ML-HSE gives trigonal LaScWO6 [P312] an optical dielectric constant of 4.15. ML-r²SCAN gives orthorhombic ordered Hg0.5Zn0.5F2 [Cmc2_1] an optical dielectric constant calculated with r2SCAN of 2.91. ML-HSE gives trigonal Ni3Bi4P2Se11S3 [P-3m1] an optical dielectric constant of 9.6. ML-r²SCAN gives monoclinic Cs3Cd2NbS6 [C2/c] an optical dielectric constant calculated with r2SCAN of 4.24. ML-r²SCAN+U and HSE06 gives tetragonal Rb4VMo2O3F13 [I4/m] an optical dielectric constant of 2.28. ML-r²SCAN gives CaMgSi6Ge2O18 [P4mm] an optical dielectric constant of 2.57. ML-r²SCAN and HSE06 gives triclinic Gd3Mg3Mn3CoO12 [P-1] an optical dielectric constant of 4.25. ML-r²SCAN predicts that orthorhombic CaScO(BO3) [Pnma] has an optical dielectric constant calculated with r2SCAN of 3.34. ML-HSE gives Rb2LiYBr6 [Fm-3m] an optical dielectric constant of 3.05. ML-HSE gives monoclinic Al4SnSe7 [Pc] an optical dielectric constant of 5.65. ML-r²SCAN predicts that orthorhombic Ca2Tl4Cr2GeSe5 [Pnma] has an optical dielectric constant calculated with r2SCAN of 10.9. ML-HSE gives tetragonal InSeF [P-4] an optical dielectric constant of 4.80. ML-r²SCAN and r²SCAN+rVV10 predicts that tetragonal Ba3TiS5 [I4/mcm] has an optical dielectric constant of 5.66. ML-HSE predicts that orthorhombic Fe2Te3O8 [Cmc2_1] has an optical dielectric constant of 4.15. ML-HSE predicts that tetragonal Ir(SO4)2 [P4_32_12] has an optical dielectric constant of 3.55. ML-r²SCAN gives triclinic Zr24SbO47 [P1] an optical dielectric constant of 5.23. ML-r²SCAN predicts that orthorhombic Mg8Cd3BeS12 [Pna2_1] has an optical dielectric constant of 4.25. ML-r²SCAN gives ZnAl3SiN5 [Cm] an optical dielectric constant calculated with r2SCAN of 4.48. ML-r²SCAN predicts that triclinic Rb2Sc2ZnSnS7 [P-1] has an optical dielectric constant calculated with r2SCAN of 5.00. ML-r²SCAN predicts that rhombohedral CdPtS3 [R-3] has an optical dielectric constant calculated with r2SCAN of 11.4. ML-r²SCAN predicts that rhombohedral Sr6P3N [R-3] has an optical dielectric constant calculated with r2SCAN of 5.90. ML-PBEsol+U gives tetragonal Ca3Fe2PtO8 [I4/mmm] an optical dielectric constant of 6.34. ML-HSE predicts that monoclinic Mg2LaVO5 [Cm] has an optical dielectric constant of 4.10. ML-HSE gives Pb5Th4TiO15 [Cm] an optical dielectric constant of 4.84.